Machine-learning estimates, not calculations

Within estimated hybrid DFT (HSE06), the manganese–strontium complex (Mn_Si–Sr_Si) in tetragonal HfSiO₄ [I4₁/amd] is found to have a pairing energy for neutral defects (isolated defects minus complex) of 1.01 eV. Sb migration by the interstitial mechanism in YF3 [Pnma] (orthorhombic, charge +3) was studied in estimated DFT (r2SCAN), where its migration barrier equals 1.6 eV.